CdMg3K5F13 (space group P21), at 300 K by ML-DFT-r2SCAN -> lattice heat diffusivity 0.5 mm²/s
Cu2Si2O5 (space group C2), at 300 K by ML-DFT-r2SCAN -> lattice heat diffusivity 1.3 mm²/s
MgHo2S6 (space group P321), at 300 K by ML-DFT-r2SCAN -> lattice heat diffusivity 1.1 mm²/s
Sc2CoSe3S (space group Cm), at 300 K by ML-DFT-r2SCAN -> lattice heat diffusivity 1.8 mm²/s
La2AgTiS5 (space group Cmc21), at 300 K by ML-DFT-r2SCAN -> lattice heat diffusivity 0.8 mm²/s
HgMg3Se2S2 (space group Pmma), at 300 K by ML-DFT-r2SCAN -> lattice heat diffusivity 1.5 mm²/s
CaScO4B (space group Pnma), at 300 K by ML-DFT-r2SCAN -> lattice heat diffusivity 1.6 mm²/s
CuAgF6 (space group P-1), at 300 K by ML-DFT-r2SCAN -> lattice heat diffusivity 2.3 mm²/s
TiCu2Sr2S4 (space group I-42m), at 300 K by ML-DFT-r2SCAN -> lattice heat diffusivity 0.7 mm²/s
Na2RbP (space group Fm-3m), at 300 K by ML-DFT-r2SCAN -> lattice heat diffusivity 0.9 mm²/s
SrBaPAs (space group F-43m), at 300 K by ML-r²SCAN+rVV10 -> lattice heat diffusivity 2.3 mm²/s
LuSeO3Br (space group R32), at 300 K by ML-DFT-r2SCAN -> lattice heat diffusivity 0.9 mm²/s
Ag2H5C9N5O5 (space group C2/c), at 300 K by ML-DFT-r2SCAN -> lattice heat diffusivity 0.5 mm²/s
PtMgRa3O6 (space group R-3c), at 300 K by ML-DFT-r2SCAN -> lattice heat diffusivity 2.0 mm²/s
AuSbS (space group Pca21), at 300 K by ML-DFT-r2SCAN -> lattice heat diffusivity 3.1 mm²/s
Sn2MgTeO6 (space group C2/c), at 300 K by ML-DFT-r2SCAN -> lattice heat diffusivity 1.6 mm²/s